NiZrO3 (C222_1) was studied in ML-HSE06 (remark: without LO-TO splitting), where its highest-frequency Γ mode without LO–TO splitting equals 734 1/cm. Migration of the iron vacancy in FeCr3Te6 (Pmmn) (path: the easiest) was studied in ML-r²SCAN on a learned potential's paths, where its activation energy for migration equals 1.08 eV. Ni(001)/ZnTiO3(0001) was studied in ML-r²SCAN+rVV10 with HSE06 band edges, where its n-type Schottky barrier height equals 1.80 eV. Within ML-r²SCAN+rVV10, C24H46F2P2Pd (P-1) is found to have an effective mass of electrons of 11.3 m0. Within ML-r²SCAN, quasi-harmonic to first order, Ti4CrP3O12 (P1) is found to have a r²SCAN orientation-averaged coefficient of linear thermal expansion at room temperature of 4.5 ×10⁻⁶ K⁻¹. Ca2Tm9Sb (P4/mmm) was studied in ML-r2SCAN, where its shear modulus G equals 28.0 GPa. C8H2O3Br2 (P-1) was studied in ML-r2SCAN, where its electronic dielectric constant equals 3.27. Within ML-r2SCAN, amorphous Sr68Ta23Hf9 oxide (remark: a learned potential made the glass) is found to have an ε(0) of 14.3.